Task: estimate the ML-HSE06 + SOC result for AlGaAs (Al content 87.5%)/InP on a (001) InP substrate (remark: this method failed a lab check).
Answer: valence band offset of Al₀.₈₇₅Ga₀.₁₂₅As with respect to InP 0.15 eV